Estimated by a model fitted to DFT

crystal, theory, remark, W_sep [J/m^2]
I4/mcm Cr5B3(112) on 6H SiC(10-10), surrogate r2SCAN+rVV10, this method failed a lab check: work of separation, 3.71